Compound, Functional, Unrelaxed work of separation [J/m²]
Os(0001)–BiOCl monolayer interface, ML-r2SCAN+rVV10, 0.5
Hf(0001)–MoSi₂N₄ monolayer interface, ML-r2SCAN+rVV10, 0.4
Ni(111)–antimonene monolayer interface, ML-r2SCAN+rVV10, 1.6
monolayer TiS3 on Fe(110), ML-r2SCAN+rVV10, 3.7